# Neural-network predictions for materials that may not exist (not calculations)

When Zn10H5RuO16 (P1) is calculated with ML-r²SCAN, the shear modulus is 27.8 GPa.

We ran ML-r²SCAN on CsRe2O6 (Cmmm) and found that its shear modulus is 59 GPa.